Learned estimates of DFT results for real and hypothetical materials (not simulated directly).

With ML-r2SCAN+rVV10 shifted to the HSE06 gap, we obtain for C14H9LaN2O10 (space group P-1) an absorption coefficient at 589 nm from direct transitions of 0 per μm.

Calculations on LuTaSi2O8 (space group I-4m2) with ML-r2SCAN shifted to the HSE06 gap yield an absorption coefficient at 589 nm from direct transitions of 0 per μm.

With ML-r2SCAN+U shifted to the HSE06 gap, we obtain for In8O2(TeO6)(AsO4)2 (space group P21/c) an absorption coefficient at 589 nm from direct transitions of 0 per μm.

Calculations on Rb2TiWCl8 (space group P-3m1) with ML-r2SCAN+U+rVV10 shifted to the HSE06 gap yield an absorption coefficient at 589 nm from direct transitions of 0 per μm.